ML estimates for real and hypothetical materials (not simulated directly).

At the ML-DFT-r2SCAN level, a (013)-oriented surface of Bi3Au2Sn (Fddd) shows an electron work function of 4.2 eV.

At the ML-DFT-r2SCAN level, the H impurity in Al at T = 550 K shows a ΔG_seg at grain boundaries of -0.2 eV.

According to ML-DFT-r2SCAN, CaVGe3 (P63/mmc) has an estimated E_gap of 0.0 eV.

According to an ML model of a dielectric-dependent hybrid+SOC, PbHf0.25Ge0.75O3/K0.5Na0.5NbO3 on KNbO3(001) (remark: this method failed a lab check) has a conduction-band offset (second layer minus the first layer) of -0.6 eV.

According to ML-r²SCAN+rVV10, the TaSe2Br2 bilayer (remark: this method failed a lab check) has a separation work of 0.23 J m-2.

At the ML-DFT-r2SCAN level, LiGdTe2 (P3m1) shows a high-frequency dielectric constant ε∞ (r2SCAN) of 6.6.

According to ML-r²SCAN+rVV10, amorphous Hf50Si30Mo20 oxide (remark: a learned potential made the glass) has a dens. of 6.1 g cm⁻³.

According to an ML model of a dielectric-dependent hybrid+SOC, a PbTiO3/Bi0.5Y0.5ScO3 heterostructure, pseudomorphic on NdGaO3(001) (remark: this method failed a lab check) has a conduction-band offset (second layer minus the first layer) of 1.7 eV.

According to ML-DFT-r2SCAN, the Ca5Sb3/InP (001) contact has an energy per unit interface area of -0.4 J m-2.

According to ML-DFT-r2SCAN, Nb4VN6 (P-6c2) has a G-modulus of 172 GPa.

According to ML-DFT-r2SCAN, NiSnO3 (R-3) has an enthalpy of formation of -1.6 eV atom⁻¹.

According to ML-DFT-r2SCAN, the Pm–Ac antisite pair in Ac2PmIn21Ni10 (P3m1) (charge: 0) has a formation energy of a close antisite pair of -0.1 eV.

According to ML-r²SCAN+rVV10, ML MoSSe (S side down) in contact with Pb (110) has a Wad (unrelaxed) of 0.5 J m-2.

According to ML-r²SCANh, Ba5Li2Al2Ga2O12 (P63) has a high-frequency dielectric constant ε∞ of 3.2.

According to ML-r²SCAN+rVV10 with HSE06 band edges, a Ge(B) center in CdB2GeAs4 (I-42m) (optimal growth conditions for forming the defect) (remark: further charges may be stable) has a formation energy (EF = Eg/2) of 1.0 eV.

At the ML-HSE06+SOC level, InP/AlAs0.8125Sb0.1875 on In0.25Al0.75As(001) (remark: this method failed a lab check) shows a valence-band offset (first layer minus the second layer) of -0.1 eV.

At the ML-HSE06+SOC level, an In0.25Al0.4375Ga0.3125N/In0.1875Al0.5Ga0.3125N heterostructure, pseudomorphic on AlN(0001) (remark: this method failed a lab check) shows a valence-band offset (first layer minus the second layer) of 0.1 eV.

According to ML-HSE06 on a learned potential's paths, oxygen vacancy diffusion in Ba5Nb4Sb6O24 (P-3m1) (ion charge: -2, path: the easiest) has an Em of 0.8 eV.

According to ML-DFT-PBEsol, a (100)-oriented surface of Ce3Ti5IrN6 (Pm-3m) has a surface formation energy of 1.4 J m-2.

According to ML-DFT-r2SCAN, NbFeGa6 (P4/mmm) has a G-modulus of 65 GPa.

According to ML-DFT-HSE06, glassy Ge4Sb35Se49S12 (at.%) (remark: a learned potential made the glass) has an estimated band gap excluding tail states of 2.0 eV.

At the ML-r²SCAN+rVV10 level, VGa4NiAg2Se4S6 (P212121) shows a G-modulus of 20 GPa.

At the ML-DFT-r2SCAN level, a crystalline TiYC2/ZrO2 stack (remark: a learned potential made the glass) shows a W_sep (unrelaxed) of 4.0 J m-2.

At the ML-r²SCAN+U level, ordered Na0.5Li0.5NbSi2O7 (I4/m) (remark: without LO-TO splitting) shows a highest Γ-point phonon frequency of 1136 cm^-1.

According to ML-DFT-r2SCAN, GdZrTiAuO6 (Cc) has a CBM effective mass of 2.3 m₀.

According to ML-r²SCAN with HSE06 band edges, the In/6H-SiC (0001) contact (remark: this method failed a lab check) has an n-type barrier height of 1.0 eV.

According to ML-r²SCAN+rVV10 with HSE06 band edges, Ho2O3 (110) [Ia-3] on a MgO (100) [Fm-3m] substrate (remark: 4f levels left out) has a valence-band offset (film minus the substrate) of 0.1 eV.

At the ML-DFT-r2SCAN level, a (11-1)-oriented surface of Lu5Ti2As3O16 (P-1) (from the bulk band edges) shows an ionization energy of 6.1 eV.

At the ML-r²SCAN with HSE06's shift level, amorphous La91Ti9 oxide (remark: a learned potential made the glass; this method failed a lab check) shows an estimated Tauc-plot optical bandgap of 4.7 eV.

According to ML-r²SCAN with HSE06's shift, glassy (ZrO2)0.484(Ta2O5)0.242(TiO2)0.186(GeO2)0.087 (remark: a learned potential made the glass; this method failed a lab check) has an estimated Tauc-plot optical bandgap of 4.5 eV.

According to ML-DFT-r2SCAN, Ba3SrO3 (Pmmn) has an estimated E_gap of 0.0 eV.

At the ML-r²SCAN+rVV10 level, glassy (BaO)0.78(Ta2O5)0.22 (remark: a learned potential made the glass) shows a dens. of 6.3 g cm⁻³.